Calculated results with some random noise added

Formula & Space group & Case & Theory & Remark & Result \\
\hline
monoclinic HfO2 & P21/c & Sr on Hf's site next to Sr on Hf's site & approximate HSE & the host may rearrange around Sr_Hf–Sr_Hf(+1); a lower state of Sr_Hf–Sr_Hf(+1) may be missing; the host may rearrange around Sr_Hf–Sr_Hf(0) & (+1/0) donor level above the valence band 0.55 eV \\
baddeleyite (zirconium oxide) & - & C$_{O}$-N$_{O}$ pair & approximate HSE & C_O–N_O(+7) may not be converged; a level of C_O–N_O may be missing & (+7/+5) transition level above the valence band 0.47 eV \\
alpha-aluminium oxide & R$\bar{3}$c & Li$_{Al}$ & approximate HSE & the host may rearrange around Li_Al(+2); the host may rearrange around Li_Al(+1) & (+2/+1) double donor level above the valence band 0.09 eV \\
aluminium nitride & - & Si$_{Al}$-Va$_{Al}$ pair & approximate HSE & - & (+2/+1) double donor level above the valence band -0.33 eV \\
HfZrO4 & Pc & Mg on Hf's site next to Sr on Hf's site, an ordered alloy & approximate HSE & the host may rearrange around Mg_Hf–Sr_Hf(+2); the host may rearrange around Mg_Hf–Sr_Hf(+1) & (+2/+1) double donor level above the valence band 0.23 eV \\
elemental silicon & - & Co$_{i}$ & approximate HSE & - & (+1/0) donor level above the valence band 1.09 eV \\
4H-carborundum & - & Mg$_{Si}$-S$_{C}$ pair & approximate HSE & - & (+1/0) donor level above the valence band 0.18 eV \\
α-quartz silicon(IV) oxide & P3$_2$21 & C$_{O}$-N$_{O}$ pair & approximate HSE & C_O–N_O(-1) has rearranged away from the named sites; C_O–N_O(-1) may not be converged; C_O–N_O(-3) may not be converged & (-1/-3) transition level above the valence band 6.33 eV \\
c-indium sesquioxide & - & C$_{O}$-F$_{O}$ pair & approximate HSE & - & (+3/+1) transition level above the valence band 1.96 eV \\
beta-trisilicon tetranitride & P6$_3$/m & Ge$_{Si}$-P$_{Si}$ pair & approximate HSE & Ge_Si–P_Si(-3) has rearranged away from the named sites; some electrons of Ge_Si–P_Si(-3) may be the host's own; Ge_Si–P_Si(-5) has rearranged away from the named sites; some electrons of Ge_Si–P_Si(-5) may be the host's own; Ge_Si–P_Si(-5) may not be converged & (-3/-5) transition level above the valence band 6.06 eV \\
monoclinic gallia & - & S$_{O}$ & approximate HSE & S_O(+4) may not be converged; the host may rearrange around S_O(+4) & (+4/+2) transition level above the valence band 0.97 eV \\
HfSiO4 & I41/amd & B on Si's site next to a vacancy of O & approximate HSE & B_Si–v_O(-4) has rearranged away from the named sites; some electrons of B_Si–v_O(-4) may be the host's own; B_Si–v_O(-4) may not be converged & (-1/-4) transition level above the valence band 6.39 eV \\
gallium mononitride & - & Sn$_{Ga}$-Va$_{N}$ pair & approximate HSE & - & (+1/0) donor level above the valence band 2.14 eV \\
h-BN & P63/mmc & Al on B's site next to Mg on B's site & approximate HSE & Al_B–Mg_B(+1) has rearranged away from the named sites; Al_B–Mg_B(0) has rearranged away from the named sites & (+1/0) donor level above the valence band 0.91 eV \\
2H-MoS2 & P63/mmc & vacancy of S next to a vacancy of S & approximate HSE & v_S–v_S(-3) has its parts in two layers; v_S–v_S(-4) has its parts in two layers; v_S–v_S(-4) may not be converged; at or just beyond a band edge in HSE06 & (-3/-4) transition level above the valence band 1.44 eV \\
magnesium monoxide & - & B$_{Mg}$-Ti$_{Mg}$ pair & approximate HSE & B_Mg–Ti_Mg can rearrange into a lower defect & (0/-1) acceptor level above the valence band 5.46 eV \\